{"formula": "ZnMg2Te2Se", "sg": "Cmc2_1, orthorhombic", "case": "(310) surface plane", "xc": "ML-r2SCAN+rVV10", "surface formation energy [J/m²]": 0.45}
{"formula": "Si(001)–RhO2 interface", "xc": "ML-r2SCAN meta-GGA", "interface energy E_int [J/m²]": -5.94}
{"formula": "amorphous SiO2–HfO2 dielectric stack incorporating a layer of Ta–Mo–O with cation fractions of 75% Ta and 25% Mo", "xc": "ML-r2SCAN meta-GGA", "remark": "a learned potential made the glass; this method failed a lab check; the HfO2 is largely crystalline", "ΔVt [V]": -0.286}
{"formula": "Ir", "sg": "Fm-3m, cubic", "case": "Bi as a dilute alloying solute", "xc": "ML-r2SCAN meta-GGA", "solution energy relative to the elemental solute [eV]": 2.98}
{"formula": "melt-quenched amorphous LaOxNy (O:N = 67:33)", "xc": "ML-r2SCAN+rVV10", "remark": "a learned potential made the glass", "ΔE_form [eV atom⁻¹]": -2.80}
{"formula": "SnPd2Ge", "sg": "P2_1/m, monoclinic", "case": "(011) surface plane", "xc": "ML-RPBE", "E_ads(C) from RPBE [eV]": 4.10}
{"formula": "melt-quenched amorphous AlSiOxNy (Al:Si = 95:5, O:N = 50:50)", "xc": "ML-r2SCAN with HSE06's shift", "remark": "a learned potential made the glass; this method failed a lab check", "predicted E_Tauc [eV]": 4.26}
{"formula": "melt-quenched amorphous Se52Ta36Te12", "xc": "ML-r2SCAN+rVV10", "remark": "a learned potential made the glass", "gravimetric density [g cm⁻³]": 8.13}
{"formula": "CoZr4Ge", "sg": "P4/mcc, tetragonal", "case": "(001) surface plane", "xc": "ML-r2SCAN+rVV10", "E_vac − EF [eV]": 4.19}
{"formula": "AcBr2 in bilayer form", "xc": "ML-r2SCAN+rVV10", "remark": "this method failed a lab check", "work of separation [J/m²]": 0.206}
{"formula": "β-Ga2O3(100)–VPd3 interface", "xc": "ML-r2SCAN meta-GGA", "interface energy E_int [J/m²]": 1.43}
{"formula": "PaSiTe2Se2", "sg": "P1, triclinic", "xc": "ML-r2SCAN+rVV10", "me* [m_e]": 7.4}
{"formula": "SrS2(100) covered by Nb3Si2(100)", "xc": "ML-r2SCAN+rVV10 with HSE06 band edges", "remark": "this method failed a lab check", "electron Schottky barrier [eV]": 1.30}
{"formula": "Mn4SiGe2C", "sg": "P2/m, monoclinic", "xc": "ML-r2SCAN meta-GGA", "intraband plasma frequency [eV]": 2.85}
{"formula": "Hg4In3MnScTe10", "sg": "P-1, triclinic", "case": "(001) surface plane", "xc": "ML-r2SCAN meta-GGA", "valence band maximum below the vacuum level [eV]": 5.32}
{"formula": "Co2La8Ca", "sg": "C2/m, monoclinic", "xc": "ML-r2SCAN meta-GGA", "bulk elastic modulus [GPa]": 23.3}